Machine-learning estimates, not calculations

## WN (10-10)/Pt2Si (100) junction
surrogate r2SCAN+rVV10 results
ideal work of separation: 1.07 J m⁻²

## Ru2Si (001)/Cr3Si (100) junction
surrogate r2SCAN+rVV10 results
ideal work of separation: 4.42 J m⁻²

## Zn (0001)/RuSb2 (101) junction
surrogate r2SCAN+rVV10 results
remark: this method failed a lab check: work of separation
ideal work of separation: 1.35 J m⁻²

## CuPd(110) on HfO2(001) (tetragonal zirconia structure)
surrogate r2SCAN+rVV10 results
remark: this method failed a lab check: a work of adhesion's change between two substrates
ideal work of separation: 1.21 J m⁻²

## Cu (111)/ThS2 (001) junction
surrogate r2SCAN+rVV10 results
remark: this method failed a lab check: work of separation
ideal work of separation: 1.48 J m⁻²

## LaCd (100)/Sc2C (01-11) junction
surrogate r2SCAN+rVV10 results
ideal work of separation: 1.57 J m⁻²

## Ru (10-10)/ZrSi2 (021) junction
surrogate r2SCAN+rVV10 results
ideal work of separation: 4.68 J m⁻²

## hexagonal GaN (10-10)/B6As (01-12) junction
surrogate r2SCAN+rVV10 results
ideal work of separation: 3.02 J m⁻²